Surrogate-model predictions

* α-Al2O3, empty O lattice site adjacent to substitutional Be on the Al site: ML-predicted HSE06 binding energy (positive if they attract) (Be_Al(0) + v_O(+2) → Be_Al–v_O(+2)) 1.25 eV
* crystalline InGaZnO4, with Ga and Zn ordered in rows, Fe_Zn-K_Ga complex: estimated HSE06 pair binding energy for a Fermi level at the conduction band's bottom 0.06 eV
* silicon, nearest-neighbor pair of an extra, interstitial Fe atom and H replacing a Si atom: ML-HSE06 binding energy (positive if they attract) (H_Si(-1) + Fe_i(+1) → H_Si–Fe_i(0)) 1.19 eV
* β-Ga2O3, Cd_Ga-Zn_Ga pair: surrogate HSE06 pair binding energy (Cd_Ga(0) + Zn_Ga(+1) → Cd_Ga–Zn_Ga(+1)) 0.45 eV
* rutile TiO2, F_i-Mn_i pair: ML-predicted HSE06 charge-conserving binding energy for F_i(0) + Mn_i(+4) → F_i–Mn_i(+4) 0.21 eV
* Ge-I, substitutional Zn on the Ge site paired with Zn substituting for Ge at nearest-neighbour distance: estimated HSE06 binding energy of the complex formed via Zn_Ge(-2) + Zn_Ge(-2) + 2 h⁺ → Zn_Ge–Zn_Ge(-2) -0.26 eV
* baddeleyite-type HfO2, 1NN complex of Si substituting for O with Y substituting for Hf: surrogate HSE06 binding energy at E_F = mid-gap 1 eV
* rutile GeO2 (P42/mnm), Sb on Ge's site next to interstitial vanadium (V, which isn't a vacancy): ML-predicted hybrid DFT (HSE06) complex binding energy (positive means attraction) for (Sb_Ge–vanadiumᵢ)⁺⁴ from Sb_Ge⁺¹ + vanadiumᵢ⁺³ -1.04 eV
* zinc-blende GaP (F-43m), Ti in place of one Ga atom next to W on the Ga site: ML-HSE06 binding energy (positive if they attract) (Fermi level at the conduction band's bottom) -0.04 eV
* CuAu-I ordered InGaAs2 (P-4m2), Sc on Ga's site next to Sn on In's site, an ordered alloy: surrogate HSE06 complex binding energy for total charge +1 0 eV
* HfZrO4 (Pc), Al_Hf-Re_Hf pair, an ordered alloy: ML-predicted HSE06 binding energy (positive if they attract) (Al_Hf(-1) + Re_Hf(-4) → Al_Hf–Re_Hf(-5)) -0.26 eV
* beta-Si3N4 (P63/m), Si in place of one N atom next to Te replacing a N atom: ML-estimated HSE06 neutral binding energy 3.17 eV
* C (Fd-3m), S on C's site next to Zn on C's site: ML-estimated HSE06 binding energy (positive if they attract) (Fermi level at the conduction band's bottom) 1.67 eV
* wurtzite AlN (P63mc), Ti replacing an Al atom paired with a Li_i interstitial: surrogate HSE06 charge-conserving binding energy for Ti_Al(0) + Li_i(+1) → Ti_Al–Li_i(+1) 0.29 eV
* 4H-SiC (No. 186), pair made of vanadium incorporated on the C sublattice and Hf incorporated on the Si sublattice: surrogate HSE06 association energy for neutral pair from neutral constituents (isolated defects minus complex) 0.41 eV
* wurtzite GaN, 1NN complex of substitutional C on the N site with a single Mn interstitial: estimated HSE06 binding energy for C_N(-1) + Mn_i(+1) → C_N–Mn_i(0) 1.15 eV